# Values estimated by a neural network for materials that may not exist

We ran ML-r2SCAN, quasi-harmonic to first order on BaRaRu$_2$Pt$_2$O$_{10}$ [C2] and found that its r2SCAN-calculated average linear thermal expansivity at room temperature is 6.7 ppm/K.
When Sc$_3$TaH$_8$ [I4/mmm] is calculated with ML-r2SCAN, quasi-harmonic to first order, the r2SCAN-calculated average linear thermal expansivity at room temperature is 10.8 ppm/K.
When Ta$_4$N [R$\bar{3}$m] is calculated with ML-r2SCAN, the average linear thermal expansivity at room temperature is 5.5 ppm/K.
When HfSn3O8 [Pmmm] is calculated with ML-r2SCAN, quasi-harmonic to first order, the r2SCAN-calculated average linear thermal expansivity at room temperature is 3.3 ppm/K.
We ran ML-r2SCAN on Mg$_2$Tl$_{10}$In$_3$ [P2$_1$/m] and found that its average linear thermal expansivity at room temperature is 25.2 ppm/K.
We ran ML-r2SCAN, quasi-harmonic to first order on YbMg$_3$Sc$_6$AlO$_{13}$ [C2] and found that its r2SCAN-calculated average linear thermal expansivity at room temperature is 9.1 ppm/K.
When GeAlPb [P$\bar{6}$m2] is calculated with ML-r2SCAN, the average linear thermal expansivity at room temperature is 15.8 ppm/K.
When Mn$_3$Al$_2$Si$_2$ [Cmmm] is calculated with ML-r2SCAN, quasi-harmonic to first order, the r2SCAN-calculated average linear thermal expansivity at room temperature is 13.1 ppm/K.